Task: estimate the ML-DFT (r2SCAN) result for beta-BeO (remark: without LO-TO splitting).
Answer: highest Γ-point phonon frequency 942 cm^-1

Q: What does ML-hybrid DFT (HSE06) give for InCsS3As (space group P1)?
A: The predicted bandgap is 2.79 eV.

Q: What does ML-r2SCAN+rVV10 with HSE06 band edges give for Fm-3m TiN(100) on P-43m Cu3TaTe4(100), fit 2 (remark: this method failed a lab check)?
A: The barrier height ΦBn is 0.27 eV.

Q: What does ML-DFT (r2SCAN) give for Sn4PtPdSr2 (space group Amm2)?
A: The shear modulus is 26.2 GPa.

Task: estimate the ML-r2SCAN+rVV10 result for a Pm-3m FeCo (110)/Fd-3m Gd2Ti2O7 (110) junction, coincidence cell 2 (remark: this method failed a lab check).
Answer: W_sep 1.00 J/m2

Q: What does ML-HSE06 + spin-orbit coupling give for the junction between Zn0.5Cd0.5Se and AlSb on a (001) GaSb substrate (remark: this method failed a lab check)?
A: The CBM of AlSb relative to Zn0.5Cd0.5Se is 1.07 eV.

Task: estimate the ML model of a dielectric-dependent hybrid + spin-orbit coupling result for Ba0.5Pb0.5Hf0.75Ti0.25O3/Ba0.5Ca0.5HfO3 on BaTiO3(001) (remark: this method failed a lab check).
Answer: VBM of Ba0.5Pb0.5Hf0.75Ti0.25O3 relative to Ba0.5Ca0.5HfO3 1.08 eV

Task: estimate the ML-DFT (r2SCAN) result for Zr3Pd5Rh7Au4 (space group P4/mmm).
Answer: plasma energy 3.76 eV